Estimated by a model fitted to DFT

{"formula": "SiC", "sg": "F-43m", "case": "vacancy-mediated Ta diffusion on the Si sublattice, 3C, 2+ charge state", "xc": "surrogate DFT (r2SCAN)", "migration barrier [eV]": 5.7}